Estimated by a model fitted to DFT

monoclinic Ga2O3, nearest-neighbor pair of a Ga interstitial and Y at a Ga site / ML-HSE06 (remark: shallow levels aren't counted) / transition level above valence band (+3/+1): 3.61 eV
silicon, first-neighbour pair formed by the N interstitial and the Fe interstitial / ML-estimated HSE06 (remark: shallow levels aren't counted) / position of the +1/0 level above the VBM: 0.55 eV
4H-SiC, C interstitial beside an Ag_Si substitution / ML-predicted HSE06 (remark: shallow levels aren't counted) / transition level above valence band (+2/+1): 0.07 eV
monoclinic ZrO2 (space group P21/c), Ba on the Zr sublattice directly beside C occupying one O site / ML-estimated HSE06 (remark: shallow levels aren't counted) / location of ε(-1/-2) above the valence band edge: 3.43 eV
wurtzite AlN (space group P63mc), Ge atom occupying an Al site next to substitutional P on the Al sublattice / estimated HSE06 (remark: shallow levels aren't counted) / -1/-3 ionization level above the VBM: 5.31 eV
hexagonal La2O3, substitutional Hf on the La sublattice next to interstitial Cl / ML-estimated HSE06 (remark: shallow levels aren't counted) / transition level above valence band (+2/+1): 2.4 eV
Si2N2O (space group Cmc21), complex of Mo substituting for Si and a Te_N substitution / ML-HSE06 (remark: shallow levels aren't counted) / E(+1/0) − E_VBM: 3.62 eV
low quartz (SiO2), Mg_Si-V_Si pair / surrogate HSE06 (remark: shallow levels aren't counted) / +1/0 level, VBM-referenced: 1.05 eV